Machine-learning estimates, not calculations

formula; space group; system; functional; remark; result
tetragonal SrTiO3; I4/mcm; Zn on Sr's site next to a vacancy of Sr; ML-HSE; -; association energy ((Zn_Sr-V_Sr)⁰ formed from Zn_Sr⁰ + V_Sr⁰, > 0 is attractive) 0.25 eV
theta-aluminum oxide; -; Na–vacancy complex (Naᵢ–V_Al); surrogate HSE; shallow levels aren't counted; donor level (1+/0) above Ev 0.42 eV
β-gallium(III) oxide; C2/m; interstitial Nb (Nbᵢ) diffusion, +5 charge state; estimated r²SCAN; -; migration barrier 1.65 eV
α-tin monoxide; P4/nmm; W–N complex (W_Sn–N_O); ML-estimated HSE; -; association energy (Fermi energy at the valence band edge, > 0 is attractive) 0.83 eV
LaAlO3; R-3c; Co migration by the interstitial mechanism, rhombohedral, charge +1; ML-predicted r²SCAN; -; migration barrier 2.14 eV
zinc oxide (ZnO); -; F–Cd complex (Fᵢ–Cd_Zn); estimated HSE; -; association energy (neutral defects, > 0 is attractive) 0.38 eV
4H-silicon carbide; -; Cl–B complex (Cl_Si–B_C); surrogate HSE; shallow levels aren't counted; donor level (1+/0) above Ev 1.88 eV
zinc selenide (ZnSe); -; vacancy–P complex (V_Se–P_Se); ML-estimated HSE; -; association energy ((P_Se-V_Se)¹⁺ formed from P_Se¹⁻ + V_Se²⁺, > 0 is attractive) 0.8 eV